Task: estimate the ML-r2SCAN+rVV10 with HSE06 band edges result for the single-layer GaS/Pt(110) interface (remark: this method failed a lab check).
Answer: electron Schottky barrier 1.03 eV

Task: estimate the ML-r²SCAN result for CuAl<sub>7</sub> intermetallic [Fm-3m].
Answer: ρ(300 K) 4.16 μΩ-cm

Q: What does ML-r2SCANh give for the tin titanium lead oxide Sn<sub>4</sub>Ti<sub>5</sub>Pb<sub>4</sub>O<sub>22</sub> [C2/m] (remark: without LO-TO splitting)?
A: The highest optical phonon frequency at Γ is 821 1/cm.

Q: What does ML-r2SCAN+rVV10 give for amorphous 61SiO<sub>2</sub>-26SrO-13Al<sub>2</sub>O<sub>3</sub> (mol%) (remark: a learned potential made the glass)?
A: The Young modulus is 70 GPa.

Task: estimate the ML-r2SCAN+rVV10 with HSE06 band edges result for Immm RbO(011) with a Fm-3m Ag(110) overlayer (remark: this method failed a lab check).
Answer: electron Schottky barrier 2.67 eV

Q: What does ML-HSE06+SOC give for InAs<sub>0.0625</sub>P<sub>0.9375</sub>/In<sub>0.1875</sub>Al<sub>0.6875</sub>Ga<sub>0.125</sub>As, strained to In<sub>0.625</sub>Ga<sub>0.375</sub>As (001) (remark: this method failed a lab check)?
A: The CBO (In<sub>0.1875</sub>Al<sub>0.6875</sub>Ga<sub>0.125</sub>As relative to InAs<sub>0.0625</sub>P<sub>0.9375</sub>) is 0.50 eV.

Task: estimate the ML-r2SCAN+rVV10 result for Cl1 Cs3 O1 [Pnma] (remark: without LO-TO splitting).
Answer: highest optical phonon frequency at Γ 290 1/cm

Task: estimate the ML model of the study of a defect (r2SCAN+rVV10, against HSE06's band edges) result for interstitial Mg (Mg<sub>i</sub>) in As1 Si3 [Cm] (remark: further charges may be stable).
Answer: energy of formation of the defect with the Fermi energy at the gap centre, in the growth limit that favours it 1.91 eV